Calculated results with some random noise added

bixbyite In2O3, Mg_In-Zr_In complex by approximate HSE06 → complex binding energy, Mg_In(-1) + Zr_In(+1) → Mg_In–Zr_In(0) 0.48 eV
4H-SiC (P63mc), Al on Si's site next to N on C's site by approximate HSE06 → binding energy associated with Al_Si(-1) + N_C(+1) → Al_Si–N_C(0) 1.34 eV
α-quartz SiO2, nearest-neighbor pair of a V_Si vacancy and substitutional tin on the silicon sublattice by approximate HSE06 (remark: Sn_Si–v_Si(-2) can rearrange into a lower defect; Sn_Si–v_Si(-2) may not be converged; Sn_Si–v_Si can rearrange into a lower defect; the host may rearrange around v_Si(-2)) → binding energy (positive if they attract) (Sn_Si(0) + v_Si(-2) → Sn_Si–v_Si(-2)) 1.93 eV
α-Al2O3 (R-3c), gallium substituting for aluminum paired with a germanium atom occupying an aluminum site by approximate HSE06 → binding energy of the pair in charge state -1 -0.15 eV
silicon, S_Si substitutional defect and a single N atom replacing Si side by side by approximate HSE06 → binding energy with the Fermi level at mid-gap 2.67 eV
h-BN, vacant boron site beside aluminum in place of one boron atom by approximate HSE06 (remark: Al_B–v_B(0) has rearranged away from the named sites; v_B can rearrange into a lower defect) → neutral-state association energy 2.9 eV
wurtzite AlN, complex of a Ge atom occupying an Al site and Zr at an Al site by approximate HSE06 → neutral-state association energy 2.11 eV
β-Ga2O3, Sn substituting for Ga paired with substitutional Zn on the Ga sublattice by approximate HSE06 → binding energy (Fermi level at the conduction band's bottom) 0.56 eV
HfZrO4 (Pc), W on the Hf site paired with Y in place of one Zr atom, an ordered alloy by approximate HSE06 → complex binding energy for total charge -2 -0.03 eV
β-Si3N4, single Al atom replacing Si with Hf on the Si sublattice as its nearest neighbour by approximate HSE06 (remark: some electrons of Al_Si–Hf_Si(-3) may be the host's own; some electrons of Hf_Si(-2) may be the host's own) → association energy for Al_Si(-1) + Hf_Si(-2) → Al_Si–Hf_Si(-3) -0.49 eV
polar orthorhombic HfO2, nearest-neighbour configuration of Sr substituting for Hf and the Zr_Hf substitutional defect by approximate HSE06 → charge-neutral pair binding energy -0.16 eV
wurtzite GaN (P63mc), As occupying one N site with Ca substituting for Ga as its nearest neighbour by approximate HSE06 (remark: As_N–Ca_Ga(+4) can rearrange into a lower defect; As_N–Ca_Ga(+4) may not be converged; As_N–Ca_Ga can rearrange into a lower defect; the host may rearrange around As_N–Ca_Ga(+4)) → defect-pair binding energy for As_N(+1) + Ca_Ga(+1) + 2 h⁺ → As_N–Ca_Ga(+4) 2.25 eV